Ba3AgNbO6 [R-3c] by ML-HSE06 -> double refraction 0.055
Cd4BeS5 [#119] by ML-r2SCAN shifted to the HSE06 gap -> ordinary index no at 589 nm (E ⊥ c) 2.44